{"formula": "rhombohedral CoCuSnGeS4", "sg": "R3c, rhombohedral", "xc": "ML-DD-RSH-CAM with spin-orbit coupling", "predicted energy gap [eV]": 1.5}
{"formula": "V2TeSe8", "sg": "I422", "xc": "ML-HSE06", "predicted energy gap [eV]": 0.3}